Y2HgO4 (C2/m), Li-on-Hg substitution | an ML model of the study of a defect (r2SCAN, against HSE06's band edges) (remark: further charges may be stable) | defect's formation energy in mid-gap, under the growth that favours it: 0.8 eV
BaAgScSe3 (P2_1/m), Zr-on-Sc substitution, at the chemical potential limit most favorable to the defect | ML-r2SCAN+rVV10 with HSE06 band edges (remark: further charges may be stable) | formation energy with Fermi level in mid gap: 0.4 eV
SrNb2O6 (P21/c), interstitial H, in the growth that favours it most | ML-r2SCAN with HSE06 band edges (remark: further charges may be stable) | formation energy with Fermi level in mid gap: -0.5 eV
BaZrO3 (I4/mcm), Ba on Zr's site, in the growth that favours it most | ML-r2SCAN with HSE06 band edges (remark: further charges may be stable) | formation energy with Fermi level in mid gap: 3.4 eV
Hf2GeSiO8 (P-1), interstitial K | an ML model of the study of a defect (r2SCAN, against HSE06's band edges) (remark: further charges may be stable) | defect's formation energy in mid-gap, under the growth that favours it: 8.2 eV
SrGa2As2 (P2/m), Zr-on-As substitution, at the chemical potential limit most favorable to the defect | ML-r2SCAN with HSE06 band edges (remark: further charges may be stable) | formation energy with Fermi level in mid gap: 2.7 eV
Li4WO5 (P-1), Pr on Li's site, in the growth that favours it most | ML-r2SCAN with HSE06 band edges (remark: further charges may be stable) | formation energy with Fermi level in mid gap: -0.8 eV
Ag2ZnSnS4 (I-4), Ag on Zn's site, in the growth that favours it most | ML-r2SCAN with HSE06 band edges (remark: further charges may be stable) | formation energy with Fermi level in mid gap: 0.3 eV